Machine-learning estimates, not calculations

According to ML-r2SCAN+rVV10, cubic NdB₆(111)/trigonal SiTe₂(0001) has a work of separation of 0.64 J/m2.